Properties predicted by machine learning for materials that may not exist:

Calculations on a B1 MgO (100)/β-BiF₃ (100) heterostructure with ML-r²SCAN+rVV10 with HSE06 band edges yield a valence offset (film less substrate) of 2.0 eV.
Calculations on amorphous Fe68Zr24Bi8 oxide with ML-r²SCAN+rVV10 (remark: a learned potential made the glass) yield a formation energy of -2.5 eV/atom.
Calculations on amorphous Co73Cu27 oxide with ML-r²SCAN+rVV10 (remark: a learned potential made the glass) yield a Young's modulus of 100 GPa.
Calculations on Cr incorporated on the Sb sublattice in Ba₂InSbSe₅ [Cmc2₁] with ML-HSE06 (remark: further charges may be stable) yield a transition level above valence band (+1/0) of 0.0 eV.
With ML-r2SCAN, we obtain for the Zn_S + S_Zn antisite pair in Na₄Zn₃S₅ [Pnma] (charge: 0) an energy to exchange two nearby atoms of 4.0 eV.
Calculations on SrSnO₃/NaTaO₃, pseudomorphic on BiScO₃(001) with an ML model of a dielectric-dependent hybrid + SOC (remark: this method failed a lab check) yield a hole barrier from the first layer into the second of -0.5 eV.
Calculations on the TaSb/HfO₂ interface with ML-r2SCAN (remark: a learned potential made the glass) yield a unrelaxed work of separation of 0.4 J/m².
With ML-HSE06, we obtain for O on Bi's site in Ba2MgBi2 [Cmc21] (remark: further charges may be stable) a transition level above valence band (+1/0) of 0.7 eV.